README: all listed values are machine-learned estimates of what the stated method would give and should not be cited as calculations or measurements. Some random noise has been added.

For an interstitial scandium atom at the buried interface of Zr5Ge3-covered Si(110) (remark: an idealized interface), the segregation energy (energy change on moving the dopant from inside the semiconductor to its most stable interface site) at the surrogate DFT (r2SCAN) level of theory is -2.70 eV.
In the case of an extra cobalt atom between lattice sites in the interfacial region of Al (fcc)/Ge(111) (remark: an idealized interface), the interface segregation energy (lowest-energy interface site minus semiconductor bulk site) from surrogate DFT (r2SCAN) is about -2.9 eV.
The surrogate DFT (r2SCAN) prediction for the best-site segregation energy of sodium at an interstitial site where Ta0.9Nb0.1O2.5 meets Si(001) (remark: an idealized interface; a learned potential made the glass) is -3.23 eV.
Next is one hafnium atom in an interstitial position at the boundary between SiGe(001) and a film of YCu2 (remark: an idealized interface), where surrogate DFT (r2SCAN) puts the interface segregation energy (lowest-energy interface site minus semiconductor bulk site) at -2.97 eV.
For the interfacial segregation energy of an extra zinc atom between lattice sites at the boundary between Si(001) and a film of Be5Au (relaxed from COD 1510596) (remark: an idealized interface), surrogate DFT (r2SCAN) yields -2.3 eV.
Using surrogate DFT (r2SCAN), we find that the dopant segregation energy for HfRh on Si(001) with hafnium at an interstitial site at the interface (remark: an idealized interface) is -3.03 eV.
Result for boron at an interstitial site sitting between the Cu film and the Si(001) surface (remark: an idealized interface), surrogate DFT (r2SCAN) level, segregation energy (energy change on moving the dopant from inside the semiconductor to its most stable interface site): about -2.90 eV.
If you need the interface segregation energy for phosphorus on a host lattice site at the plane of contact between Ga0.9Al0.1O1.5 and Si(001) (remark: an idealized interface; a learned potential made the glass), surrogate DFT (r2SCAN) gives about -0.18 eV.
The segregation energy (best interface site versus semiconductor bulk, negative values favour pile-up) for the GdSi/Si(110) heterointerface hosting the chlorine interstitial (remark: an idealized interface), according to surrogate DFT (r2SCAN), is -6.6 eV.
If you need the dopant segregation energy (best interface site relative to the semiconductor interior, negative if the interface is preferred) for palladium at an interstitial site at the buried interface of Sc2Pt-covered Si(111) (remark: an idealized interface), surrogate DFT (r2SCAN) gives -1.1 eV.
For aluminum on a host lattice site at the interface of Ge(110) with an overlayer of Ag (fcc) (remark: an idealized interface), we find the surrogate DFT (r2SCAN) interface segregation energy to be -0.20 eV.
The surrogate DFT (r2SCAN) bulk-to-interface segregation energy for a single aluminum interstitial at the interface that SiGe(110) forms with TaB2 (AlB2 type) (remark: an idealized interface) is about -2.1 eV.
According to surrogate DFT (r2SCAN), the best-site segregation energy for an interstitial boron atom in the interfacial region of Li (bcc)/Si(111) (remark: an idealized interface) equals -3.87 eV.
Next is one nitrogen atom in place of a host Ge atom at the interface between RhGe and Ge(001) (remark: an idealized interface), where surrogate DFT (r2SCAN) puts the segregation energy (minimum dopant energy over interface sites minus its energy within the semiconductor) at -0.9 eV.
For the segregation energy per atom (most stable interface position minus a position inside the semiconductor) for substitutional aluminum where Mo2B meets Si(001) (remark: an idealized interface), the surrogate DFT (r2SCAN) value is -1.1 eV.
